Estimates, from a fitted model

For each compound: ML-estimated band gap [eV]; ML-estimated energy of formation [eV atom⁻¹]; ML-estimated atomic volume [Å³]; ML-estimated optical dielectric constant
CuGa0.2Cr0.8O2: 2.99 -1.70 10.91 5.8
Ag0.9Cu0.1BiS2: 0.99 -0.26 23.1 12.8
C12H9S0.95O0.05: 2.04 0.09 10.46 3.40
K0.1Cs0.9Fe2CuSe4: 0.70 -0.64 26.6 7.0
Ga2Se0.55Te2.45 (space group F-43m, No. 216): 1.17 -0.58 29.9 8.4
MgGe0.05Si0.95N2 (space group Pna21, No. 33): 5.49 -1.36 10.66 4.00
KI0.18Br0.82: 6.52 -1.97 37.6 2.41
Mg0.8835Ca0.0465Zn2.022Ga0.048O3: 3.88 -2.19 12.03 3.31
Ca2.79Ho1.21Bi3: 0.23 -1.01 31.2 13.2
Rb2NbAgSnS6: 1.83 -0.97 27.2 4.96
Cs3Tl2Mn3Cl15: 2.04 -1.54 28.8 3.47
InHg4N2.06Br3.94: 1.98 -0.31 25.7 5.1
CsNbMo0.99Zr0.01O6: 3.22 -2.43 16.45 4.12
Cs0.95K0.05Tb2Ag3Te5: 1.25 -1.00 31.2 8.3
Ag2NiMnSe4: 0.58 -0.33 21.7 11.3
BaMgBi0.5Sb0.5F (space group P4/nmm, No. 129): 1.04 -2.05 26.3 6.9